ML-r2SCAN+U gives B4Bi3CrFe2O16 (space group R3m) a m_h* of 3.1 mₑ. ML-DFT-r2SCAN predicts that Ca2Ge7Mn2O21Si (space group P-1) has a m_h* of 18 mₑ. ML-DFT-r2SCAN gives Cd2K3RbSn2 (space group Pm) a m_h* of 1.2 mₑ. ML-DFT-r2SCAN gives Ba3O12SrW2Zn2 (space group P1) a m_h* of 2.3 mₑ. ML-DFT-r2SCAN predicts that CaF6Tl2 (space group P3) has a m_h* of 4 mₑ. ML-DFT-r2SCAN predicts that Mn4O7Si (space group P63) has a m_h* of 9 mₑ. ML-r2SCAN+U gives Cu3K3Li2O12Ti4 (space group C2/m) a m_h* of 5 mₑ. ML-DFT-r2SCAN predicts that Tm2AlO3N (space group I4mm) has a m_h* of 0.7 mₑ. ML-DFT-r2SCAN predicts that Ba7Hf2O12Sr (space group Pbcn) has a m_h* of 4 mₑ. ML-DFT-r2SCAN predicts that β-copper(II) pyroarsenate has a m_h* of 5 mₑ. ML-r2SCAN+rVV10 gives KMgCl2F (space group P21/m) a m_h* of 4 mₑ. ML-r2SCAN+rVV10 gives PtGeS3 (space group C2/m) a m_h* of 1.2 mₑ. ML-DFT-r2SCAN predicts that AgF7Ni3 (space group P-1) has a m_h* of 11 mₑ. ML-r2SCAN+rVV10 predicts that Rb3Sr2At2Cl5 (space group I4/mmm) has a m_h* of 2.8 mₑ. ML-HSE06 with spin-orbit coupling where it matters, averaged at 300 K, over all directions predicts that AlGa3Se8Tl4 (space group P1) has an average hole effective mass (HSE06) of 0.6 mₑ. ML-r2SCAN+rVV10 gives Zr(CO3)2 (space group Pbcn) a m_h* of 4 mₑ. ML-r2SCAN+rVV10 gives C12H10Br3N2As (space group P-1) a m_h* of 6 mₑ. ML-r2SCAN+U predicts that Li2Co3GeO8 (space group C2/m) has a m_h* of 3 mₑ. ML-r2SCAN+rVV10 predicts that LaAlTe2 (space group R-3m) has a m_h* of 0.28 mₑ. ML-DFT-r2SCAN predicts that Cl5Cs2IrO (space group Cmcm) has a m_h* of 9 mₑ. ML-r2SCAN+rVV10 gives C15Cl13ZrO2 (space group Cmce) a m_h* of 8 mₑ. ML-DFT-r2SCAN gives As6BrClF4Sr12 (space group P1) a m_h* of 2.1 mₑ. ML-DFT-r2SCAN predicts that HfKN4SrTa (space group P4/nmm) has a m_h* of 0.8 mₑ. ML-r2SCAN+rVV10 predicts that C20H16N14Ni (space group P-1) has a m_h* of 10 mₑ. ML-DFT-r2SCAN gives CrO48Ti23 (space group P1) a m_h* of 21 mₑ. ML-DFT-r2SCAN gives As4B3Ba2Mg2N3Zn2 (space group P321) a m_h* of 0.4 mₑ. ML-r2SCAN+rVV10 predicts that C13H14N2O4 (space group P21) has a m_h* of 10 mₑ. ML-r2SCAN+rVV10 predicts that Br6KRb2Sc (space group Fm-3m) has a m_h* of 2.2 mₑ. ML-DFT-r2SCAN gives Bi2Na2O14PtSr4 (space group P-3m1) a m_h* of 5 mₑ. ML-r2SCAN+U gives HfK2MnMoO7 (space group C2/c) a m_h* of 8 mₑ. ML-DFT-r2SCAN gives SbNb3(PO4)6 (space group R3) a m_h* of 14 mₑ. ML-DFT-r2SCAN predicts that RbLiF2 (space group C2/c) has a m_h* of 12 mₑ.